# Machine-learning estimates for real and hypothetical materials

[ML-r²SCAN+rVV10] perovskite Ti3AlC(100) with a cubic BP(100) overlayer (remark: this method failed a lab check): work per unit area to separate the interface into two free surfaces = 4.00 J m-2
[ML-HSE06] Ra4Nb2O9 (#68): predicted electronic band gap = 4.53 eV
[ML-r²SCAN+rVV10] Ga2TeSe4 (20-1) surface (#12): E_vac − E_VBM = 5.36 eV
[ML-r2SCAN] Sm4Hf7ZrO24 (#59): modulus of rigidity = 90 GPa
[ML-r²SCAN+rVV10] RbAg2AuS2 (#12): ΔH_f = -0.49 eV per atom
[ML-HSE06] non-crystalline Al0.64La0.24Y0.12O1.5 (remark: a learned potential made the glass): predicted band gap E_g including band-tail states = 5.26 eV
[ML-r2SCAN] Ir2SbP (10-10) surface (#194): energy of hydrogen adsorption with the regularized-restored SCAN (r²SCAN) functional = -0.51 eV
[ML-r2SCAN] Ti15V10Si9Ge6B5 (#193), B–Si exchange defect, charge: 0: total energy change on exchanging the positions of two nearby atoms = 2.35 eV
[ML-r2SCAN] La40Al21Cu16Ag3 (#1): room-temperature resistivity = 292 μΩ·cm
[ML-r²SCAN+rVV10] bilayer TaMn2Te3 (remark: this method failed a lab check): energy per unit area required to separate the layers = 0.333 J m-2
[ML-r2SCAN] Y2CoIn (10-1) surface (#11): surface formation energy = 1.01 J m-2
[ML-HSE06] Ba3Al4O9 (#2), Ho on the Al site (HoAl) (remark: further charges may be stable; 4f levels left out): (+/0) charge transition level above the VBM = 0.79 eV